{"compound": "NaAsTe", "space_group": "Pnma", "system": "neutral As vacancy, As-rich", "method": "ML-r2SCAN+rVV10", "E_f [eV]": 0.95}
{"compound": "GaAs/GaPSb (87.5% Sb) heterojunction, coherently strained to (001)-oriented InP", "method": "ML-HSE06 + spin-orbit coupling", "remark": "this method failed a lab check", "CBO (GaP0.125Sb0.875 − GaAs) [eV]": 0.60}
{"compound": "LaZn2Al", "space_group": "Cmcm", "method": "ML-r2SCAN", "shear modulus μ [GPa]": 43.9}
{"compound": "AuTi in contact with ZrO2", "method": "ML-r2SCAN", "remark": "a learned potential made the glass", "unrelaxed work of separation [J m-2]": 3.03}